Machine-learning estimates, not calculations

Crystal  Theory  Remark  Work of separation [J/m²]
tetragonal FePt(001)/hexagonal NbB<sub>2</sub>(0001) interface  ML-estimated r²SCAN+rVV10  -  5.92
tetragonal TaTe<sub>4</sub>(110)/cubic ZrRh<sub>3</sub>(110) interface  ML-estimated r²SCAN+rVV10  -  2.14
orthorhombic Ru<sub>2</sub>Si(001)/trigonal MgI<sub>2</sub>(0001) interface  ML-estimated r²SCAN+rVV10  this method failed a lab check: work of separation  0.35
orthorhombic InSbS<sub>3</sub>(001)/tetragonal SnO(001) interface  ML-estimated r²SCAN+rVV10  -  0.27
cubic GaN(110)/trigonal GeO<sub>2</sub>(10-10) interface  ML-estimated r²SCAN+rVV10  -  1.84
tetragonal RuO<sub>2</sub>(110)/orthorhombic CaTi<sub>2</sub>O<sub>4</sub>(001) interface  ML-estimated r²SCAN+rVV10  -  2.59
hexagonal SrPd<sub>5</sub>(0001)/monoclinic InTaO<sub>4</sub>(010) interface  ML-estimated r²SCAN+rVV10  this method failed a lab check: work of separation  1.62
cubic TiRe(100)/tetragonal SrNb<sub>4</sub>O<sub>6</sub>(001) interface  ML-estimated r²SCAN+rVV10  -  2.07